A fitted model's guesses for real and hypothetical materials.

| Crystal | Functional | Remark | Energy of formation (E$_{form}$) [eV per atom] |
|---|---|---|---|
| a-Si$_{0.75}$Ta$_{0.16}$Y$_{0.09}$O$_{1.262}$N$_{0.515}$ | ML-r2SCAN | a learned potential made the glass | -2.4 |
| amorphous Al68Ta16Sr11Si5 oxide | ML-r2SCAN | a learned potential made the glass | -3.1 |
| amorphous Ge36Sb19Ga32Te13 | ML-r2SCAN+D3 | a learned potential made the glass | -0.1 |
| a-Ga$_{12}$As$_{12}$S$_{76}$ | ML-r2SCAN+D3 | a learned potential made the glass | -0.1 |
| a-Ge$_{0.7}$Al$_{0.3}$O$_{1.637}$N$_{0.142}$ | ML-r2SCAN | a learned potential made the glass | -2.2 |
| Ba$_{90}$Mg$_{10}$ metallic glass | ML-r2SCAN+D3 | a learned potential made the glass | -1.1 |
| amorphous Ge31As6Se63 | ML-r2SCAN+D3 | a learned potential made the glass | -0.2 |
| a-Ge$_{21}$Se$_9$S$_{70}$ | ML-r2SCAN+D3 | a learned potential made the glass | -0.1 |